A fitted model's guesses for real and hypothetical materials (not first-principles results):

compound, symmetry, system, method, remark, result
Ba7PbAl16O32(0001) slab, "P3, no. 143", -, ML-r2SCAN, -, surface energy 1.19 J/m2
AsOBr3, "C2/m, no. 12", -, ML-r2SCAN+rVV10, -, energy of formation -0.55 eV/atom
a-Si27.2B10O49.6N13.2, -, -, ML-r2SCAN+rVV10, a learned potential made the glass, formation energy -2.39 eV/atom
Ni3In(112) slab, "I4/mmm, no. 139", -, ML-r2SCAN, -, work function 4.59 eV
I4mm BaSrTi2O6 (100) [perovskite (110)] covered by Pbcm CaNb2O4 (010), -, -, ML-r2SCAN+rVV10, this method failed a lab check, work of separation 1.21 J/m²
CuNi4Rh4S4, "Amm2, no. 38", -, ML-r2SCAN, -, energy of formation -0.33 eV/atom
Th5SiSe5(20-1) slab, "C2/m, no. 12", -, ML-r2SCAN, -, work function 3.27 eV
Pm-3m NbRh3(100) on Pm-3m SrTiO3(100), -, -, ML-r2SCAN+rVV10 with HSE06 band edges, this method failed a lab check, electron barrier 0.32 eV
TiPt8 deposited on GaN (10-10), -, -, ML-r2SCAN, -, interface energy 1.14 J/m²
MgHfV2O8, "I-4m2, no. 119", -, ML-r2SCAN, -, energy of formation -2.96 eV/atom
R-3m RbHoSe2 (10-14)/P42/nmc ZrO2 (001) heterostructure, -, -, ML-r2SCAN+rVV10 with HSE06 band edges, 4f levels left out, valence offset (film less substrate) 3.46 eV
KSb, "P21/c, no. 14", N(Sb) defect, ML-r2SCAN+rVV10 with HSE06 band edges, further charges may be stable, transition level above valence band (0/-1) 1.20 eV
ScTaO4, P2/c, -, ML-HSE06, without LO-TO splitting, top optical phonon 840 cm-1
Ni2Pt3Ga2, Pnma, (100) surface, ML-r2SCAN, -, work function 4.73 eV
Er3SiO4(SeO3)2F, "Pnna, no. 52", -, "ML-r2SCAN+rVV10, averaged at 300 K", -, mean hole mass 4.8 mₑ
Li4SnC4, P-3m1, -, ML-r2SCAN, -, shear modulus 42.4 GPa